Q: What does ML-DFT (r2SCAN) give for Pr₂Si₃H₆C₃N₁₂ [Cm]?
A: The elastic constant (C33) is 110 GPa.

Task: estimate the ML-r²SCAN+U result for P₆O₁₁ [Ibam].
Answer: elastic constant (C33) 55 GPa